Estimates, from a fitted model

For each compound: ML-estimated band gap energy [eV]; ML-estimated modulus of compression [GPa]
TeMo3S7I6 1.27, 15
TbNaSe2 2.96, 41
Tl2SmNa3Se6 1.62, 28
Ni6Mn5O16 1.91, 190
Tb0.2La1.8Ga0.33SbS5 1.81, 55
Zn8EuSm2P8 0.77, 70
AgVCs2Se4 1.41, 17
GdNaBaTe3 2.16, 29
As0.22P0.78 0.36, 30
Dy4SiTe4O4 1.25, 63
SnSrRb2Se5 2.09, 19
Tl0.8Ga0.49Sn0.51Se2 1.44, 23
hexagonal CaNaAs (space group P63/mmc) 1.56, 41
Rb4As4H2O13 5.02, 29
Na2Sb5 0.81, 23
Hg2SI 2.14, 24
Bi2Sn2Te2Se3 0.36, 42
Mg1.31Be1.69P2 1.75, 75
BiI0.5F0.5 0.46, 32
AlAs0.85Sb0.15 1.83, 71
MgNa2Ge2Se6 2.35, 24
KTmSe2 3.22, 41
PbMo0.5Ir0.5O4 1.30, 72
AgNa3Se2 2.41, 26